Surrogate-model predictions

With ML-predicted HSE06, we obtain for a single F atom replacing O and the I_O substitutional defect side by side in θ-Al2O3 (remark: shallow levels aren't counted) a transition level for 0/-2 relative to the VBM of 6.5 eV.

With ML-estimated HSE06, we obtain for P in place of one Si atom next to a Te_Si substitution in 4H-SiC (remark: shallow levels aren't counted) a transition level above valence band (+3/+2) of 1.7 eV.

Calculations on a Be atom occupying a Ga site next to Ta substituting for Ga in zinc-blende GaAs with ML-predicted HSE06 (remark: shallow levels aren't counted) yield a (0/-1) level measured from the valence band maximum of 1.19 eV.

With ML-predicted HSE06, we obtain for Pt at a Ge site next to interstitial O in zinc-blende SiGe (an ordered alloy) (remark: shallow levels aren't counted) a ε(0/-1) − E_V of 0.68 eV.

Calculations on a nearest-neighbor pair of interstitial H and Be on the Zr site in baddeleyite (ZrO2) with ML-predicted HSE06 (remark: shallow levels aren't counted) yield an energy of the +1/-1 transition above the valence band top of 1.19 eV.

Calculations on Si on Al's site next to interstitial Co in w-AlN with ML-predicted HSE06 (remark: shallow levels aren't counted) yield a +3/+2 level relative to the VBM of 1 eV.

With ML-HSE06, we obtain for a Na interstitial beside P at a Cd site in zinc-blende CdTe (F-43m) (remark: shallow levels aren't counted) a transition level above valence band (+2/0) of 0.92 eV.

With ML-HSE06, we obtain for the B-on-Ge substitution as a nearest neighbour of Hf occupying one Ge site in quartz-type GeO2 (remark: shallow levels aren't counted) a E(0/-1) − E_VBM of 1.82 eV.

Calculations on substitutional Y on the Si site as a nearest neighbour of Br substituting for O in α-quartz SiO2 with ML-HSE06 (remark: shallow levels aren't counted) yield a position of the 0/-2 level above the VBM of 6.7 eV.

Calculations on a Cu_La substitution next to substitutional Mo on the La sublattice in rhombohedral LaAlO3 (R-3c) with ML-estimated HSE06 (remark: shallow levels aren't counted) yield a +1/0 level relative to the VBM of 2.22 eV.

With ML-HSE06, we obtain for a K interstitial defect complexed with a vanadium interstitial defect in silicon (remark: shallow levels aren't counted) a trap level E_t − E_v (+/0) of 1.02 eV.

Calculations on Al substituting for Sn paired with C replacing an O atom in rutile SnO2 with estimated HSE06 (remark: shallow levels aren't counted) yield a thermodynamic +5/+3 level above the valence band of 1.67 eV.